These calculated values have been blurred a little, so none is exact

- Ga2O3, Ni(i) in charge state +2, β-phase, unpaired electrons: 2: approximate HSE06 migration barrier (along [0 1 0]) 1.3 eV